Estimates for ideal, clean interfaces

compound; theory; remark; interfacial work of separation [J/m^2]
Fm-3m Ag(100) on Fm-3m Rb2O(110); estimated r2SCAN+rVV10; this method failed a lab check: work of separation; 0.69
SrMoO3(110) (cubic perovskite structure)/Ta(110) interface; estimated r2SCAN+rVV10; this method has passed no lab check, and failed one on pairs that react; 3.02
rhombohedral RbDyO2(0001) grown on cubic Rb2TeCl6(111); estimated r2SCAN+rVV10; -; 0.33
Cmcm TiSi2(021) on P63/mmc InSe(0001); estimated r2SCAN+rVV10; this method failed a lab check: work of separation; 0.27
Pnnm FeAs2(010) on P63mc ZnO(11-20); estimated r2SCAN+rVV10; -; 1.01
tetragonal Ga2AsP(112) [zincblende (110)] grown on B3 BeTe(110); estimated r2SCAN+rVV10; -; 1.5
cubic ZrIr3(100) grown on face-centered cubic Pd(111); estimated r2SCAN+rVV10; -; 4.9
Cmce Ga(001) on P63/mmc Al5C3N(0001); estimated r2SCAN+rVV10; this method failed a lab check: work of separation; 0.8
tetragonal Hf2Si(101) grown on α-Ta(110); estimated r2SCAN+rVV10; -; 3.93
BiOCl(001) (matlockite structure)/CuPd(110) interface; estimated r2SCAN+rVV10; this method failed a lab check: a work of adhesion's change between two substrates; 0.62
Pnma PdSi(111) on P63/mmc Nb4AlC3(0001); estimated r2SCAN+rVV10; -; 4.01
cubic HoTl(111) grown on hexagonal Mg(0001); estimated r2SCAN+rVV10; -; 1.48
anti-ThCr2Si2-type Gd2BiO2(001) grown on B2 TlCl(100); estimated r2SCAN+rVV10; this method failed a lab check: work of separation; 0.96
Cmcm HfSi2(010) on Ima2 Ca2Ga2O5(110); estimated r2SCAN+rVV10; this method failed a lab check: work of separation; 1.99
Pnma FeB(210) on Fm-3m Th(100); estimated r2SCAN+rVV10; -; 3.21
orthorhombic Pd3Te2(010) grown on orthorhombic MoO3(100); estimated r2SCAN+rVV10; this method failed a lab check: work of separation; 0.82
cubic GaN(110) grown on cubic PbTe(100); estimated r2SCAN+rVV10; -; 1.06
cubic SrMg(110) grown on cubic Ti2C(100); estimated r2SCAN+rVV10; -; 1.81
ε-Ni3N(0001) grown on rhombohedral Bi(01-15); estimated r2SCAN+rVV10; -; 1.99
monoclinic TiO(20-1) grown on tetragonal LaOCl(001); estimated r2SCAN+rVV10; this method failed a lab check: work of separation; 0.61
cubic TiC(100) grown on rhombohedral Ge4As2Te7(0001); estimated r2SCAN+rVV10; this method failed a lab check: work of separation; 0.53
P42/nmc Nb4O5(100) on Pm-3m ZrRu(110); estimated r2SCAN+rVV10; -; 4.12
fluorite-type DyH2(111) grown on CaCu5-type YCo5(10-10); estimated r2SCAN+rVV10; -; 2.61
α-Ti3AlC2(0001) grown on cubic ScPt(110); estimated r2SCAN+rVV10; -; 3.44
β-Ta2N(0001) grown on L12 NbRh3(111); estimated r2SCAN+rVV10; -; 5.74
D8m W5Si3(101) grown on face-centered cubic Pt(111); estimated r2SCAN+rVV10; -; 4.91
Fm-3m ZrN(100) on Fm-3m Ca(100); estimated r2SCAN+rVV10; -; 0.88
hexagonal HfB2(10-11) grown on orthorhombic CaBr2(110); estimated r2SCAN+rVV10; this method failed a lab check: work of separation; 0.45
cubic ScPd3(100) grown on palmierite-type Sr3V2O8(0001); estimated r2SCAN+rVV10; this method failed a lab check: work of separation; 1.01
trigonal Ni2In3(0001) grown on hexagonal NbB2(10-11); estimated r2SCAN+rVV10; -; 1.9
Cmcm YSi(010) on P63/mcm Ti5Si3(10-11); estimated r2SCAN+rVV10; -; 2.58
tetragonal Sn(100) grown on hexagonal YB2(11-20); estimated r2SCAN+rVV10; -; 1.85